About these data: all values are estimated by a machine-learned model of the named method and are neither calculated nor measured. Some random noise has been added.

Entry for Cᵢ-Liᵢ in Ge: surrogate HSE06 binding energy Eb (neutral pair from neutral constituents, energy released on pairing) = about 1.02 eV.
For Cu(111)/lithium niobate-structured LiNbO₃(112̄0) with an amount of B equivalent to 0.20 ML between film and substrate (remark: this method failed a lab check: a work of adhesion's change between two substrates), the relaxed work of separation (impurity left on the energetically preferred surface) at the surrogate r2SCAN+rVV10 level of theory is 1.3 J/m².
With surrogate r2SCAN+rVV10, the relaxed separation work (lower of the values for leaving the impurity on the film or on the substrate) for TaN(112̄0) (ε-TaN type) coated with Mo(110), with 0.92 ML of Cl at the boundary (remark: this method has passed no lab check, and failed one on pairs that react) is about 1.32 J/m².
Next is the defect in diamond-cubic germanium made by adding the Zn_i defect to the AlV complex, where surrogate HSE06 puts the neutral-interstitial binding energy at about 3.44 eV.
At the surrogate HSE06 level, the pair binding energy (neutral defects, positive if bound) for the complex formed by a Ni-for-Ge substitution and an Au-for-Si substitution in zinc-blende Si0.5Ge0.5 (chemically ordered alloy) is about 0.76 eV.
What does surrogate HSE06 give for the binding energy (positive if they attract) (between neutral defects) of the fluorine-gold pair (F_i–Au_Si) in diamond cubic elemental silicon (Fd-3m)? about 1.0 eV.
For the impurity-modified work of separation for Ag(111) in contact with spinel-structured MgAl₂O₄(001) across an interface containing N at 2.3 atoms per nm² (remark: not checked against measurements), the surrogate r²SCAN value is 0.5 J/m².
According to surrogate r²SCAN, the work of separation (relaxed, with the impurity staying on whichever surface gives the lower energy) for rhombohedral perovskite-structured LaAlO₃(112̄0) coated with TiN(001), with F at an areal density of 4.9 nm^-2 at the boundary (remark: not checked against measurements) equals 1.7 J/m².
For reference, the surrogate r²SCAN relaxed interfacial work of separation for the interface between TiN(001) and Zr-terminated aluminium diboride-structured ZrB₂(0001) containing 12.5 B atoms per square nanometre (remark: not checked against measurements) is 2.8 J/m².
